Estimated by a model fitted to DFT

ML-r²SCAN run on SiC [F-43m], Ta migration by the vacancy mechanism, 3C, on C's site, paired with a vacancy of C, charge 0 finished: migration barrier = 5.25 eV
ML-estimated HSE06 run on c-Si, Nᵢ–Mnᵢ center finished: binding energy (positive if they attract) (Mn_i(+1) + N_i(0) → Mn_i–N_i(+1)) = 2.12 eV
surrogate HSE06 run on HfO₂ [Pca2₁], v_{O}–Lu_{Hf} center finished: binding energy (positive if they attract) (Lu_Hf(-1) + v_O(-2) → Lu_Hf–v_O(-3)) = -0.13 eV
estimated HSE06 run on hexagonal GaN, W_{Ga}–As_{N} center (remark: shallow levels aren't counted) finished: transition level above valence band (+2/+1) = 1.82 eV
ML-r²SCAN run on InP [F-43m], Mo hopping between interstitial positions, zinc-blende, q = +1 finished: migration barrier = 1.01 eV
ML-estimated HSE06 run on cubic Sc₂O₃ [Ia-3], defect pair of vanadium in an interstitial position and a substitutional La impurity at the Sc site (remark: shallow levels aren't counted) finished: transition level above valence band (+1/0) = 4.55 eV
ML-estimated HSE06 run on HfZrO4 [Pc], Ag on Zr's site next to N on O's site, an ordered alloy finished: binding energy (positive if they attract) (Ag_Zr(-3) + N_O(+1) → Ag_Zr–N_O(-2)) = 1.22 eV
estimated HSE06 run on α-Al₂O₃, Beᵢ–Ta_{Al} center (remark: shallow levels aren't counted) finished: transition level above valence band (-2/-3) = 8.09 eV
ML-HSE06 run on fluorite CaF₂, Fᵢ–Ba_{Ca} center (remark: shallow levels aren't counted) finished: transition level below conduction band (0/-1) = 7.42 eV
ML-predicted HSE06 run on wurtzite ZnO [P6₃mc], Oᵢ–La_{Zn} center finished: binding energy (positive if they attract) (between neutral defects) = 0.26 eV
surrogate HSE06 run on rhombohedral perovskite LaAlO₃, Ba_{Al}–B_{La} center finished: binding energy (positive if they attract) (B_La(+1) + Ba_Al(+2) → B_La–Ba_Al(+3)) = 1.79 eV
ML-predicted HSE06 run on bixbyite In2O3 [Ia-3], P on O's site next to Ti on In's site finished: binding energy (positive if they attract) (Fermi level at the host's own trapped hole's level) = -0.78 eV
surrogate HSE06 run on wurtzite AlN, Nᵢ–Mn_{Al} center finished: binding energy (positive if they attract) (Mn_Al(0) + N_i(0) → Mn_Al–N_i(0)) = 1.7 eV
ML-HSE06 run on zinc-blende CdTe [F-43m], Nᵢ–Ga_{Cd} center finished: binding energy (positive if they attract) (Ga_Cd(+1) + N_i(-1) → Ga_Cd–N_i(0)) = 0.72 eV
ML-HSE06 run on periclase (MgO), Liᵢ–Br_{O} center finished: binding energy (positive if they attract) (Br_O(-1) + Li_i(+1) → Br_O–Li_i(0)) = 0.85 eV
surrogate HSE06 run on wurtzite BeO, Clᵢ–Cᵢ center finished: binding energy (positive if they attract) (C_i(0) + Cl_i(0) → C_i–Cl_i(0)) = 2.25 eV